Estimated by a model fitted to DFT

1. α-V2C(111)/fcc Pb(100) interface: ML-estimated r2SCAN+rVV10 work of separation 2.3 J/m²
2. Pb(111) on HfSi2(111) (C49 structure): ML-estimated r2SCAN+rVV10 (remark: this method has passed no lab check, and failed one on pairs that react) work of separation 1.2 J/m²
3. Fm-3m Co2FeAl(111) on Fd-3m ScNi2(100): ML-estimated r2SCAN+rVV10 work of separation 4.2 J/m²
4. bcc Mo(111)/tetragonal Zr2Ni(110) interface: ML-estimated r2SCAN+rVV10 work of separation 4.1 J/m²